A fitted model's guesses for materials that may not exist

Rb₂GeW₃O₁₂ [C2, #5] by ML-r2SCAN => DOS effective mass md* of the conduction band 5.9 m_e
AlCoAg₅F₁₁ [P2₁, #4] by ML-r2SCAN => DOS effective mass md* of the conduction band 17.2 m_e
Cu₂CoTeO₆ [Ibca, #73] by ML-r2SCAN+U => DOS effective mass md* of the conduction band 3.4 m_e
Ni₄O₃(O₂) [R3̄m, #166] by ML-r2SCAN+U => DOS effective mass md* of the conduction band 2.54 m_e
Cd₄In₆O₁₂Te [I4̄3m, #217] by ML-r2SCAN => DOS effective mass md* of the conduction band 0.156 m_e
Tl₂SiO₂S [C2/m, #12] by ML-r2SCAN+rVV10 => DOS effective mass md* of the conduction band 0.86 m_e
ZnBiTiF₆ [C2/c, #15] by ML-r2SCAN+U => DOS effective mass md* of the conduction band 1.73 m_e
ScGa₂RhSe₃S₃ [R3̄, #148] by ML-r2SCAN => DOS effective mass md* of the conduction band 2.65 m_e
K2Pd(NO2)2Cl2 [Cmce] by ML-r2SCAN => DOS effective mass md* of the conduction band 3.9 m_e
Ba7B4S13 [C2/c] by ML-r2SCAN+rVV10 => DOS effective mass md* of the conduction band 3.0 m_e
Ba4Ca8Bi3Te6Br3 [P2/m] by ML-r2SCAN+rVV10 => DOS effective mass md* of the conduction band 0.73 m_e
FeRuTe₄ [P2/m, #10] by ML-r2SCAN => DOS effective mass md* of the conduction band 2.9 m_e
Na₂SrP₄O₁₂ [P4/nbm, #125] by ML-r2SCAN => DOS effective mass md* of the conduction band 0.50 m_e
InGeAsSe [P3m1, #156] by ML-r2SCAN+rVV10 => DOS effective mass md* of the conduction band 0.161 m_e
CaThBe₂V₂Zn₃O₁₃ [P2/c, #13] by ML-r2SCAN => DOS effective mass md* of the conduction band 9.7 m_e
V₂Fe₂AgF₁₂ [P1, #1] by ML-r2SCAN+U => DOS effective mass md* of the conduction band 15.2 m_e
NaNiF3 [P21/m] by ML-r2SCAN+U => DOS effective mass md* of the conduction band 11.4 m_e
CaBi(BO₃)₂ [R3̄, #148] by ML-r2SCAN => DOS effective mass md* of the conduction band 1.88 m_e
NaSr₂InBr₆ [R3, #146] by ML-r2SCAN+rVV10 => DOS effective mass md* of the conduction band 1.05 m_e
Na2Sr2MoO6 [C2/m] by ML-r2SCAN => DOS effective mass md* of the conduction band 3.9 m_e
LaFeN₂ [P3₁21, #152] by ML-r2SCAN => DOS effective mass md* of the conduction band 3.9 m_e
SrZnCu₂PbS₄ [P1̄, #2] by ML-r2SCAN+rVV10 => DOS effective mass md* of the conduction band 0.92 m_e
KRbSc₂S₄ [P6̄m2, #187] by ML-r2SCAN => DOS effective mass md* of the conduction band 1.93 m_e
C₁₁H₁₄F₂O₂ [C2/c, #15] by ML-r2SCAN+rVV10 => DOS effective mass md* of the conduction band 7.4 m_e
Cs₅AsS₄Cl₂ [Amm2, #38] by ML-r2SCAN+rVV10 => DOS effective mass md* of the conduction band 1.51 m_e
Sr₂Ga(PO₄)(P₂O₇) [P2₁/c, #14] by ML-r2SCAN => DOS effective mass md* of the conduction band 0.53 m_e
BaSr2CaS4 [P2/m] by ML-r2SCAN+rVV10 => DOS effective mass md* of the conduction band 0.82 m_e
LiNbO₃ [R3̄, #148] by ML-r2SCAN => DOS effective mass md* of the conduction band 11.0 m_e
K₂NaTeSe₂Cl [Amm2, #38] by ML-r2SCAN+rVV10 => DOS effective mass md* of the conduction band 1.09 m_e
Y₂Ag₂Bi₂Se₄S₃ [Pmna, #53] by ML-r2SCAN => DOS effective mass md* of the conduction band 0.84 m_e
Sr₁₀Fe₅WMo₄O₃₀ [P1̄, #2] by ML-r2SCAN+U => DOS effective mass md* of the conduction band 2.54 m_e
C₆H₇NO₄ [P2₁, #4] by ML-r2SCAN+rVV10 => DOS effective mass md* of the conduction band 7.9 m_e